Machine-learning estimates, not calculations

Compound & Space group & System & Method & Result \\
\hline
InGaZnO4 & P2/m & Li_Zn-Se_O pair, an ordered alloy & surrogate HSE06 & binding energy (positive if they attract) (Li_Zn(+1) + Se_O(+2) → Li_Zn–Se_O(+3)) 2.73 eV \\
wurtzite AlN & - & La_Al-Sc_Al complex & ML-predicted HSE06 & reaction energy gain for La_Al(+1) + Sc_Al(0) → La_Al–Sc_Al(+1) 0.08 eV \\